Surrogate-model predictions

scandium(III) oxide [Ia-3], antimony diffusing interstitially, bixbyite, charge state +5 | ML-r2SCAN | migration barrier: 2.4 eV
boron nitride [P63/mmc], chromium diffusing interstitially, hexagonal, charge state +2 | ML-HSE06 | migration barrier: 0.45 eV